Output of a DFT surrogate for known or invented materials (not calculations).

Ba₄La₃Y (space group #47)
functional: ML-r2SCAN
elastic stiffness C13: 8 GPa

Cs3KU2Se6 (space group C2/m)
functional: ML-r2SCAN+rVV10
cohesive energy: 4.2 eV/atom